A machine-learned model estimated all of the following values to approximate the stated functional; they are not calculations or measurements. Some random noise has been added.

Result for Au3Zn on Si(111) with an interstitial tantalum atom at the interface (remark: an idealized interface), ML-predicted DFT-r2SCAN level, segregation energy (best interface site versus semiconductor bulk, negative values favour pile-up): -1.5 eV.
Property: minimum segregation energy (interface minus semiconductor interior, at the most favourable site); system: molybdenum at an interstitial site at an interface site in the W/Ge(100) stack (remark: an idealized interface); ML-predicted DFT-r2SCAN value: -2.95 eV.
Here the segregation energy per atom (most stable interface position minus a position inside the semiconductor) for a single zirconium interstitial at the interface that SiGe(110) forms with Tl (remark: an idealized interface) is given by ML-predicted DFT-r2SCAN as about -1.7 eV.
We consider aluminum occupying one Si site in the interfacial region of AuZn/Si(110) (remark: an idealized interface), for which the ML-predicted DFT-r2SCAN segregation energy (minimum dopant energy over interface sites minus its energy within the semiconductor) is -0.7 eV.
The ML-predicted DFT-r2SCAN result for the segregation energy (best interface site versus semiconductor bulk, negative values favour pile-up) of an interstitial zirconium atom in the interfacial region of amorphous La2O3/Si(100) (remark: an idealized interface; a learned potential made the glass) is -0.7 eV.
Applied to nitrogen at a site normally held by Si at the junction of Pd3B (relaxed from COD 1511295) and Si(100) (remark: an idealized interface), ML-predicted DFT-r2SCAN gives the best-site segregation energy (interface minus semiconductor interior) as -2.4 eV.
For the dopant segregation energy (best interface site relative to the semiconductor interior, negative if the interface is preferred) of a substitutional antimony atom at the interface of TiGa3 on Si(100) (remark: an idealized interface), ML-predicted DFT-r2SCAN yields -0.80 eV.
This section concerns bismuth occupying one Si site located at the SiGe(100)/amorphous Dy0.9Si0.1O1.55 boundary (remark: an idealized interface; a learned potential made the glass), whose interface segregation energy (lowest-energy interface site minus semiconductor bulk site) in ML-predicted DFT-r2SCAN is about 0.0 eV.
Based on ML-predicted DFT-r2SCAN, the best-site segregation energy for an extra nickel atom between lattice sites at the buried interface of Ti2In5-covered Si(100) (remark: an idealized interface) is estimated at about -1.7 eV.
